Estimated by a model fitted to DFT

c-indium(III) oxide, La_In–Vac_O complex by ML-predicted HSE06 hybrid DFT -> binding energy of the complex for neutral defects (positive means attraction) 0.01 eV
cubic scandia (Ia-3, no. 206), P_O–Vac_O complex by estimated HSE06 hybrid DFT -> binding energy of the complex for P_O⁵⁺ + Vac_O²⁺ → (P_O-Vac_O)⁷⁺ (positive means attraction) -1.62 eV
α-aluminum oxide (R-3c, no. 167), P_O–Be_i complex by ML-estimated HSE06 hybrid DFT -> binding energy of the complex for P_O⁻ + Be_i²⁺ → (P_O-Be_i)⁺ (positive means attraction) 2.22 eV
monoclinic zirconium dioxide, Ag_Zr–F_O complex by surrogate HSE06 hybrid DFT -> binding energy of the complex for Ag_Zr⁰ + F_O⁺ → (Ag_Zr-F_O)⁺ (positive means attraction) 0.51 eV
hafnia (Pca2_1, no. 29), Be_Hf–Sc_Hf complex by ML-predicted HSE06 hybrid DFT -> binding energy of the complex for neutral defects (positive means attraction) 1.15 eV
α-gallium(III) nitride, Ca_Ga–Sr_Ga complex by ML-predicted HSE06 hybrid DFT -> binding energy of the complex for Ca_Ga⁰ + Sr_Ga⁰ → (Ca_Ga-Sr_Ga)⁰ (positive means attraction) 0.4 eV
diamond cubic silicon (Fd-3m, no. 227), Ge_Si–Ni_i complex by ML-predicted HSE06 hybrid DFT -> binding energy of the complex for neutral defects (positive means attraction) -0.07 eV
4H-silicon carbide, Vac_Si–K_i complex by ML-estimated HSE06 hybrid DFT -> binding energy of the complex for Vac_Si⁴⁻ + K_i⁺ → (Vac_Si-K_i)³⁻ (positive means attraction) 3.92 eV
wurtzite zinc(II) oxide, Ta_Zn–N_i complex by surrogate HSE06 hybrid DFT -> binding energy of the complex for Ta_Zn²⁺ + N_i⁻ → (Ta_Zn-N_i)⁺ (positive means attraction) 1.95 eV
α-quartz SiO2 (P3221), interstitial Fe next to interstitial H by estimated HSE06 hybrid DFT -> binding energy of the complex for Fe_i⁰ + H_i⁰ → (Fe_i-H_i)⁰ (positive means attraction) 1.67 eV
rutile germania, C_O–O_i complex by ML-estimated HSE06 hybrid DFT -> binding energy of the complex for C_O²⁻ + O_i⁰ → (C_O-O_i)²⁻ (positive means attraction) 1.28 eV